Machine-learning estimates, not calculations

[estimated r²SCAN+rVV10] monoclinic Ni3Sn4(20-1)/TiSi2(111) (Fddd) stack: work of separation = 2.4 J m-2
[estimated r²SCAN+rVV10] hcp Tl(0001)/hexagonal BaAg5(0001) stack: work of separation = 1.4 J m-2